Calculated results with some random noise added

zinc-blende InP (F-43m), sulfur–oxygen defect pair (S(P)–O(P))
functional: approximate HSE06
remark: the host may rearrange around O_P–S_P(0)
transition level above valence band (+2/0): 0.77 eV

cubic In2O3, zirconium–molybdenum defect pair (Zr(In)–Mo(In))
functional: approximate HSE06
transition level above valence band (+4/+3): 1.01 eV

HfZrO4 (Pc), tungsten–magnesium defect pair (W(Hf)–Mg(Hf)), ordered alloy phase
functional: approximate HSE06
remark: the host may rearrange around Mg_Hf–W_Hf(+2)
transition level above valence band (+2/+1): 1.41 eV

4H-SiC (P63mc), vacancy–titanium defect pair (Va(Si)–Ti(Si))
functional: approximate HSE06
remark: Ti_Si–v_Si(0) can rearrange into a lower defect; Ti_Si–v_Si(-1) can rearrange into a lower defect; Ti_Si–v_Si can rearrange into a lower defect
transition level above valence band (0/-1): 1.31 eV

monoclinic ZrO2 (P21/c), chlorine–aluminum defect pair (Cl(O)–Al(Zr))
functional: approximate HSE06
transition level above valence band (0/-1): 4.9 eV

hafnon (HfSiO4), vacancy–titanium defect pair (Va(O)–Ti(Hf))
functional: approximate HSE06
transition level above valence band (0/-1): 3.8 eV

quartz (SiO2) (P3221), nitrogen–magnesium defect pair (N(O)–Mg(Si))
functional: approximate HSE06
remark: Mg_Si–N_O can rearrange into a lower defect
transition level above valence band (0/-1): 3.67 eV

zinc-blende BAs, beryllium–beryllium defect pair (Be(B)–Be(B))
functional: approximate HSE06
transition level above valence band (0/-1): 0.43 eV